- In0.5625Ga0.4375As/GaSb, strained to In0.25Al0.75Sb (110): ML-HSE06 + SOC (remark: this method failed a lab check) valence band offset (first layer relative to the second layer) -0.4 eV
- BiCuGeS4 [#82], Cu-on-Bi antisite defect: ML-DFT-HSE06 (remark: further charges may be stable) charge-state transition level (0/1-) referenced to the VBM 0.2 eV
- a-SiO0.8N0.8/monolayer MoS2: ML-r²SCAN with hybrid band edges (remark: a learned potential made the glass; this method failed a lab check) conduction band offset (CBO, the insulator relative to the semiconductor) 2.5 eV
- Ba2Cu2Ga [Immm], (001) surface: ML-DFT-r2SCAN surface energy σ 0.4 J/m^2